Estimates for ideal, clean interfaces

formula  theory  remark  result
PdTe2(0001) on LiPd(0001)  ML-estimated r2SCAN+rVV10  -  work per unit area to separate the interface into two free surfaces 2 J/m²
IrSi(011) on CaCN2(01-12)  ML-estimated r2SCAN+rVV10  this method failed a lab check: work of separation  work per unit area to separate the interface into two free surfaces 1.5 J/m²
Pd7Se2(001) on InVO4(011)  ML-estimated r2SCAN+rVV10  this method failed a lab check: work of separation  work per unit area to separate the interface into two free surfaces 1.1 J/m²
R-3m KLaO2(0001) on Pna21 ZnCl2(010)  ML-estimated r2SCAN+rVV10  -  work per unit area to separate the interface into two free surfaces 0.3 J/m²
SiS2(100) on AlN(11-20)  ML-estimated r2SCAN+rVV10  -  work per unit area to separate the interface into two free surfaces 0.4 J/m²
HfB12(100) on MgSc2S4(100)  ML-estimated r2SCAN+rVV10  this method failed a lab check: work of separation  work per unit area to separate the interface into two free surfaces 1.4 J/m²
Im-3m Nb(110) on P41212 TeO2(100)  ML-estimated r2SCAN+rVV10  this method failed a lab check: work of separation  work per unit area to separate the interface into two free surfaces 4.4 J/m²
LaSn3(110) on TaB(010)  ML-estimated r2SCAN+rVV10  -  work per unit area to separate the interface into two free surfaces 3.2 J/m²
tetragonal YSi2(101) on TiIr3(110)  ML-estimated r2SCAN+rVV10  -  work per unit area to separate the interface into two free surfaces 4.9 J/m²
cubic TaN(100) on SnSb2Te4(0001)  ML-estimated r2SCAN+rVV10  this method failed a lab check: work of separation  work per unit area to separate the interface into two free surfaces 0.9 J/m²
YIr2(100) on TiSi(001)  ML-estimated r2SCAN+rVV10  -  work per unit area to separate the interface into two free surfaces 3.7 J/m²
Pm-3m Ni3Si(100) on Pnma ZrPtGe(100)  ML-estimated r2SCAN+rVV10  -  work per unit area to separate the interface into two free surfaces 4.3 J/m²
HfGeO4(112) (scheelite type) with a Nb(110) overlayer  ML-estimated r2SCAN+rVV10  this method failed a lab check: a work of adhesion's change between two substrates  reversible work per unit area to separate the interface into two free surfaces 3.1 J/m²
Hf(0001) on TlCl(110)  ML-estimated r2SCAN+rVV10  this method failed a lab check: work of separation  work per unit area to separate the interface into two free surfaces 1.5 J/m²
BiCuS2(001) on RbHoS2(10-14)  ML-estimated r2SCAN+rVV10  -  work per unit area to separate the interface into two free surfaces 0.5 J/m²
Si-terminated V3Si(111) (A15 type) with a Na(110) overlayer  ML-estimated r2SCAN+rVV10  this method has passed no lab check, and failed one on pairs that react  reversible work per unit area to separate the interface into two free surfaces 1.3 J/m²
Mo2N(101) on VTc(110)  ML-estimated r2SCAN+rVV10  -  work per unit area to separate the interface into two free surfaces 5.4 J/m²
trigonal Pr2O3(0001) on SrCN2(01-12)  ML-estimated r2SCAN+rVV10  -  work per unit area to separate the interface into two free surfaces 0.9 J/m²
B13C2(0001) on NdPt2(111)  ML-estimated r2SCAN+rVV10  -  work per unit area to separate the interface into two free surfaces 4.6 J/m²
CrO2(101) on TaAs2(20-1)  ML-estimated r2SCAN+rVV10  -  work per unit area to separate the interface into two free surfaces 1.6 J/m²
LaRh2(111) on TiIr3(110)  ML-estimated r2SCAN+rVV10  -  work per unit area to separate the interface into two free surfaces 3.7 J/m²
hexagonal C(0001) on Y5Ge3(0001)  ML-estimated r2SCAN+rVV10  -  work per unit area to separate the interface into two free surfaces 1 J/m²
TiB(101) (FeB type) with a Re(0001) overlayer  ML-estimated r2SCAN+rVV10  this method has passed no lab check, and failed one on pairs that react  reversible work per unit area to separate the interface into two free surfaces 4.5 J/m²
RuP2(010) on Sr3As4(010)  ML-estimated r2SCAN+rVV10  -  work per unit area to separate the interface into two free surfaces 1 J/m²